Machine-learning estimates for real and hypothetical materials:

## Ta₆Mo₅Cr in Immm, no. 71
ML-DFT-r2SCAN results
G: 85 GPa

## PdGeO₄ in I4₁/amd, no. 141
ML-DFT-r2SCAN results
G: 65 GPa

## Ta₁₀Tl₃PbC₆ in R3̄m, no. 166
ML-DFT-r2SCAN results
G: 70 GPa

## Hg3V4O12Cl2 in P-1
ML-r2SCAN+rVV10 results
G: 21.3 GPa

## ErAsO4 in I41/amd
ML-DFT-r2SCAN results
G: 64 GPa

## ZrPtIn₄ in I4/mcm, no. 140
ML-r2SCAN+rVV10 results
G: 39.0 GPa

## ScTi₂Si₄ in Cmmm, no. 65
ML-DFT-r2SCAN results
G: 87 GPa

## Ni3Zn2Al2 in R3m
ML-DFT-r2SCAN results
G: 61 GPa

## Pt₃Ge₇ in P6̄2m, no. 189
ML-DFT-r2SCAN results
G: 33.2 GPa

## Al₃SN in P6₃/mmc, no. 194
ML-DFT-r2SCAN results
G: 52 GPa

## Pb9O4Br10 in P4/n
ML-r2SCAN+rVV10 results
G: 12.8 GPa

## Ba₂Th₈Pa₂GeO₂₃ in Pc, no. 7
ML-DFT-r2SCAN results
G: 61 GPa

## Zr₇TiGa₅Rh₆ in Imm2, no. 44
ML-DFT-r2SCAN results
G: 63 GPa

## Ca₄InPO₄ in P4/nmm, no. 129
ML-DFT-r2SCAN results
G: 52 GPa

## HBO2 in R-3m
ML-r2SCAN+U+rVV10 results
G: 33.3 GPa

## Np₂Rh₃As in R3̄m, no. 166
ML-DFT-r2SCAN results
G: 55 GPa

## V₂Rh₃Pt₃ in Amm2, no. 38
ML-DFT-r2SCAN results
G: 125 GPa

## Rb4In2Se5 in Pna21
ML-r2SCAN+rVV10 results
G: 8.9 GPa

## K₂Zr₃Ga₂As₂O₁₃ in P3̄m1, no. 164
ML-r2SCAN+U+rVV10 results
G: 30.3 GPa

## Hf₆O in P3̄1m, no. 162
ML-DFT-r2SCAN results
G: 74 GPa

## Zn2Sn in Imm2
ML-DFT-r2SCAN results
G: 21.4 GPa

## Ir₂NbAl in P4/mmm, no. 123
ML-DFT-r2SCAN results
G: 141 GPa

## Zn₂CdFe₃As₁₈ in Pmmn, no. 59
ML-r2SCAN+rVV10 results
G: 59 GPa

## Ca₂PdGa in Imma, no. 74
ML-DFT-r2SCAN results
G: 19.3 GPa

## Mg₃Co₄Ag₃Rh₄W₂ in R3̄m, no. 166
ML-DFT-r2SCAN results
G: 58 GPa

## CrTi₁₇O₃₆ in Cm, no. 8
ML-r2SCAN+U results
G: 71 GPa

## AgBe2GaTe4 in I-42m
ML-DFT-r2SCAN results
G: 27.3 GPa

## Ta₂Nb₆O in I4/mmm, no. 139
ML-DFT-r2SCAN results
G: 57 GPa

## MoBe₂C₂ in P3̄m1, no. 164
ML-DFT-r2SCAN results
G: 228 GPa

## Y5Al4Cu6Si10 in P4/m
ML-DFT-r2SCAN results
G: 68 GPa

## Mn₃Ni₁₈P₅Pd₁₂Ru₂ in P3, no. 143
ML-DFT-r2SCAN results
G: 60 GPa

## Ba₃SrSb₆Pd₄Au₃ in C2/m, no. 12
ML-r2SCAN+rVV10 results
G: 28.0 GPa